Machine-learning estimates, not calculations

We ran ML-predicted r2SCAN+rVV10 on cubic SrHg (100) covered by hexagonal TiB$_{2}$ (10$\bar{1}$1) and found that its work of separation is 1.99 J/m².
We ran ML-predicted r2SCAN+rVV10 on tetragonal W$_{2}$B (211) covered by monoclinic Pt$_{3}$Si (110) and found that its work of separation is 4.46 J/m².